Estimates, from a fitted model

For each compound: ML-estimated energy gap [eV]; ML-estimated shear modulus [GPa]
LuCuTeO: 2.01 31.5
PbTbCuSe3: 1.28 24.1
Sn0.95In0.04Ga0.016Al0.024Te: 0.33 18.7
Zr0.95Sn0.05O2: 5.36 89
Cs1.95Rb0.05TiBr6: 1.73 6.6
Nb2Tl4O11: 2.45 49.3
Cs2SnBr3Cl3: 3.52 5.7
InAg0.95Ge3Se8Cu0.05: 1.82 14.8
K0.0672NaTl0.7728Cl3: 3.12 6.8
MgSeTe: 1.84 26.8
Cu2ZnSn0.2Ge0.8S4: 1.98 33.5
SnBrO: 2.82 15.3
K3Al5ZnGe9Se28: 2.37 14.5
Sm2CdSe4: 1.82 19.4
Hg3Te3SeO12: 3.36 17.0
Sc(HS)3 (P63/m): 3.07 12.2